Learned estimates of DFT results (not simulated directly).

ML-r2SCAN+U+rVV10 gives CsVBr3 (C2/m) a vibrational free energy at 100 K of 11.2 meV atom⁻¹.

ML-DFT-r2SCAN gives Na3Mg3P3S8O4 (P-1) a vibrational free energy at 100 K of 55.0 meV atom⁻¹.

ML-DFT-r2SCAN gives Sc3InO6 (Cmc21) a vibrational free energy at 100 K of 64.5 meV atom⁻¹.

ML-DFT-r2SCAN gives BaZnOSe (R3m) a vibrational free energy at 100 K of 28.2 meV atom⁻¹.